Machine-learning estimates, not calculations

[estimated r2SCAN+rVV10] NbGa₃(101) on a TaBO₄(110) substrate (remark: this method failed a lab check: work of separation): work of separation per unit area = 1.4 J/m²
[estimated r2SCAN+rVV10] Mo₃Si(110) on a PtS(101) substrate (remark: this method failed a lab check: work of separation): work of separation per unit area = 3 J/m²
[estimated r2SCAN+rVV10] I4/mcm Pt3Ge(112) on P63/mmc Mg(0001): work of separation per unit area = 3.1 J/m²
[estimated r2SCAN+rVV10] CaO₂H₂(0001) on a PbS(100) substrate: work of separation per unit area = 0.3 J/m²
[estimated r2SCAN+rVV10] P63/mmc Hf(0001) on P4/nmm Bi2OS2(001) (remark: this method failed a lab check: work of separation): work of separation per unit area = 3.2 J/m²
[estimated r2SCAN+rVV10] AlB₂(0001) on a TiW(111) [bcc (111)] substrate: work of separation per unit area = 4.4 J/m²
[estimated r2SCAN+rVV10] Pt₂Si(112) on a ScSi(111) substrate: work of separation per unit area = 2.8 J/m²
[estimated r2SCAN+rVV10] Cu(100) on a tetragonal GeO₂(110) substrate (remark: this method failed a lab check: work of separation): work of separation per unit area = 1.4 J/m²
[estimated r2SCAN+rVV10] P63/mmc MnSb(10-11) on Cmcm NbB(111): work of separation per unit area = 2.8 J/m²
[estimated r2SCAN+rVV10] PdCu₃(100) on a NiSi₂(110) substrate: work of separation per unit area = 3.2 J/m²
[estimated r2SCAN+rVV10] PtGe(101) on a hexagonal Si₃N₄(101̄0) substrate (remark: this method failed a lab check: work of separation): work of separation per unit area = 2.4 J/m²
[estimated r2SCAN+rVV10] P6/mmm NbB2(0001) on I-42d CuAlSe2(101) (remark: this method failed a lab check: work of separation): work of separation per unit area = 2.4 J/m²
[estimated r2SCAN+rVV10] LaInO₃(100) on a Rb₂Se(110) substrate: work of separation per unit area = 0.9 J/m²
[estimated r2SCAN+rVV10] P-3m1 Ag2F(01-11) on P63/mmc LiO(10-10) (remark: this method failed a lab check: work of separation): work of separation per unit area = 0.7 J/m²
[estimated r2SCAN+rVV10] rutile-type TiO₂(110)–Y(0001) interface (remark: this method failed a lab check: a work of adhesion's change between two substrates): interface separation energy = 3.7 J/m²
[estimated r2SCAN+rVV10] Fm-3m Au(100) on P-3m1 TiS2(0001) (remark: this method failed a lab check: work of separation): work of separation per unit area = 1.1 J/m²
[estimated r2SCAN+rVV10] Ag₂F(101̄0) on a PdSe₂(001) substrate (remark: this method failed a lab check: work of separation): work of separation per unit area = 0.9 J/m²
[estimated r2SCAN+rVV10] TaC(100) on a KCl(100) substrate (remark: this method failed a lab check: work of separation): work of separation per unit area = 0.5 J/m²
[estimated r2SCAN+rVV10] NbAs(001) on a Cu₂GeTe₃(010) substrate: work of separation per unit area = 2.5 J/m²
[estimated r2SCAN+rVV10] Hf₂Si(001) on a monoclinic Al₂O₃(100) substrate (remark: this method failed a lab check: work of separation): work of separation per unit area = 1.6 J/m²
[estimated r2SCAN+rVV10] tetragonal MoO₂(100) on a NdBO₃(100) substrate (remark: this method failed a lab check: work of separation): work of separation per unit area = 1.5 J/m²
[estimated r2SCAN+rVV10] Sr-terminated SrMoO₃(001)–TiAl(101) interface (remark: this method has passed no lab check, and failed one on pairs that react): interface separation energy = 1.3 J/m²
[estimated r2SCAN+rVV10] Ru₄Si₃(001) on a ZrIr₃(100) substrate: work of separation per unit area = 4.7 J/m²
[estimated r2SCAN+rVV10] CuPd(110) on SrO(110) (rock salt structure) (remark: this method failed a lab check: a work of adhesion's change between two substrates): interface separation energy = 1.5 J/m²